Approximate values from a learned model.

CdBi2Ta2O9 (space group #36) by ML-r2SCAN meta-GGA => position of the strongest infrared absorption band 254 1/cm
CoFe3Sc3HfO12 (space group #186) by ML-r²SCAN+U => ρ_calc 5.35 g/cm3